Rough figures, taken from calculations and perturbed at random

At the approximate HSE06 level, one P atom in place of a host Ge atom and the Sb-on-Si substitution on neighbouring sites in zinc-blende SiGe (an ordered alloy) (remark: P_Ge–Sb_Si(+2) can rearrange into a lower defect) shows a +2/+1 charge-state transition energy above the VBM of 0.2 eV.

According to approximate HSE06, the N_O substitutional defect immediately neighbouring the La monovacancy in hexagonal La2O3 in P-3m1 has a ε(-3/-4) − E_V of 2.77 eV.

At the approximate HSE06 level, the first-neighbour pair formed by B occupying one Si site and one Be atom in place of a host Si atom in 4H-SiC in P63mc shows a transition level above valence band (-2/-3) of 2.31 eV.

At the approximate HSE06 level, the Nb_Hf-N_i complex in monoclinic HfO2 in P21/c (remark: Nb_Hf–N_i can rearrange into a lower defect) shows an energy of the +4/+3 transition above the valence band top of 1.35 eV.

At the approximate HSE06 level, the first-neighbour pair formed by a single Te vacancy and a vacancy on the Cd sublattice in zinc-blende CdTe shows a ε(+2/0) − E_V of 0.23 eV.

At the approximate HSE06 level, the nearest-neighbour pair of a vacancy left by a missing Ga atom and Mg substituting for Ga in zinc-blende GaP (remark: Mg_Ga–v_Ga(0) can rearrange into a lower defect; Mg_Ga–v_Ga(-1) can rearrange into a lower defect; Mg_Ga–v_Ga can rearrange into a lower defect) shows a ε(0/-1) referenced to the valence band edge of 0.39 eV.

According to approximate HSE06, the N_O-N_O pair in wurtzite ZnO has a thermodynamic -1/-2 level above the valence band of 2.29 eV.

According to approximate HSE06, C substituting for As paired with a V_As vacancy in cubic AlAs has a (0/-2) level measured from the valence band maximum of 1.91 eV.